Machine-learning estimates, not calculations

Q: What does ML-HSE give for interstitial Cr next to interstitial vanadium (V, which isn't a vacancy) in α-quartz SiO2 (P3221) (remark: shallow levels aren't counted)?
A: The transition level above valence band (0/-1) is 6.75 eV.

Q: What does surrogate HSE give for a defect pair of W replacing Hf and Nb replacing Hf (WHf–NbHf) in monoclinic HfO2 (remark: shallow levels aren't counted)?
A: The transition level above valence band (+2/+1) is 3.3 eV.

Task: estimate the ML-estimated HSE result for a defect pair of the C self-interstitial and Sn replacing Si (C(i)–Sn(Si)) in 4H-SiC (P6_3mc).
Answer: binding energy (positive if they attract) (Sn_Si(0) + C_i(+2) → Sn_Si–C_i(+2)) 0.07 eV

Q: What does ML-predicted HSE give for a defect pair of the Li interstitial and the H interstitial (Li(i)–H(i)) in m-ZrO2?
A: The binding energy (positive if they attract) (H_i(+1) + Li_i(+1) → H_i–Li_i(+2)) is -0.04 eV.